Estimated by a model fitted to DFT

When a pair made of La at the Si position and Ru at the C position (LaSi–RuC) in 4H-SiC is calculated with ML-hybrid DFT (HSE06) (remark: shallow levels aren't counted), the transition level above valence band (+3/+2) is 1.18 eV.